These calculated values have been blurred a little, so none is exact

o-hafnium oxide (Pca21), Ti substituting for Hf by approximate HSE06 -> transition level above valence band (+1/0) 0.22 eV